Machine-learning estimates for materials that may not exist

When Mg3Al2Co3Pd in Pmmm is calculated with ML-r²SCAN, the interband imaginary permittivity ε″ at 1 eV is 37. We ran ML-r²SCAN on BaSrSn11IrPdPt11 in R-3m and found that its interband imaginary permittivity ε″ at 1 eV is 32. We ran ML-r²SCAN on Ba6In2N in Fm-3m, #225 and found that its interband imaginary permittivity ε″ at 1 eV is 13. We ran ML-r²SCAN on La8Sn2Si in C2/m and found that its interband imaginary permittivity ε″ at 1 eV is 39. We ran ML-r²SCAN on CaLa2Au2 in P4/mbm and found that its interband imaginary permittivity ε″ at 1 eV is 36. When IrGaSn4 in P21/c, #14 is calculated with ML-r²SCAN, the interband imaginary permittivity ε″ at 1 eV is 39. We ran ML-r²SCAN on Ba2Au4PbGe3 in P-4m2, #115 and found that its interband imaginary permittivity ε″ at 1 eV is 24. When Mg4Cd3Pd2 in Cmmm is calculated with ML-r2SCAN+rVV10, the interband imaginary permittivity ε″ at 1 eV is 30. We ran ML-r²SCAN on CaMg2GaAl in P4/nmm, #129 and found that its interband imaginary permittivity ε″ at 1 eV is 22. When AgRu3Ga2 in P4/mmm, #123 is calculated with ML-r²SCAN, the interband imaginary permittivity ε″ at 1 eV is 30. When V4ZnInAl2 in P-6m2 is calculated with ML-r²SCAN, the interband imaginary permittivity ε″ at 1 eV is 26. We ran ML-r²SCAN on CaZn6Sn3P in P-6m2, #187 and found that its interband imaginary permittivity ε″ at 1 eV is 36. When ScAu4Zn6 in P21, #4 is calculated with ML-r²SCAN, the interband imaginary permittivity ε″ at 1 eV is 54. We ran ML-r²SCAN on Sc2TiRu2 in Cmmm and found that its interband imaginary permittivity ε″ at 1 eV is 20. When SbSeP2 in Ima2, #46 is calculated with ML-r²SCAN, the interband imaginary permittivity ε″ at 1 eV is 10. We ran ML-r²SCAN on MgGd2Sn2 in P4/mbm, #127 and found that its interband imaginary permittivity ε″ at 1 eV is 19. When TiRhAl in P-62m, #189 is calculated with ML-r²SCAN, the interband imaginary permittivity ε″ at 1 eV is 36. When Ca3Zn3In3Sn4 in Pmmm, #47 is calculated with ML-r²SCAN, the interband imaginary permittivity ε″ at 1 eV is 54. When Ti2Zn5FeSn2Au in R3m, #160 is calculated with ML-r²SCAN, the interband imaginary permittivity ε″ at 1 eV is 33. When TiVSi3Ge10 in P-62m, #189 is calculated with ML-r²SCAN, the interband imaginary permittivity ε″ at 1 eV is 30. When Y4V2In2Ni15 in Pmm2, #25 is calculated with ML-r²SCAN, the interband imaginary permittivity ε″ at 1 eV is 49. We ran ML-r²SCAN on Pt6Zn7 in R-3m and found that its interband imaginary permittivity ε″ at 1 eV is 38. We ran ML-r2SCAN+rVV10 on Mg3Sn3Se2O4F3 in Pm and found that its interband imaginary permittivity ε″ at 1 eV is 0.36. We ran ML-r²SCAN on Mg2Zn2Ag9Sn2Au9 in Pbam, #55 and found that its interband imaginary permittivity ε″ at 1 eV is 38. When Ca3In in P4/mmm, #123 is calculated with ML-r²SCAN, the interband imaginary permittivity ε″ at 1 eV is 25. We ran ML-r²SCAN on Zr4C3N in Pm-3m, #221 and found that its interband imaginary permittivity ε″ at 1 eV is 11. When Ca4Cu3Al in Pmm2 is calculated with ML-r²SCAN, the interband imaginary permittivity ε″ at 1 eV is 27. We ran ML-r²SCAN on NbPd4Zn3 in P4/mmm, #123 and found that its interband imaginary permittivity ε″ at 1 eV is 39. When V2WMg in P4/mmm, #123 is calculated with ML-r²SCAN, the interband imaginary permittivity ε″ at 1 eV is 37. When Cu2Au6Al in Fmmm, #69 is calculated with ML-r²SCAN, the interband imaginary permittivity ε″ at 1 eV is 21. When Pd7InBi2Sb2 in C2/m, #12 is calculated with ML-r²SCAN, the interband imaginary permittivity ε″ at 1 eV is 51. When NpRu6Ga5 in Fd-3m, #227 is calculated with ML-r²SCAN, the interband imaginary permittivity ε″ at 1 eV is 31.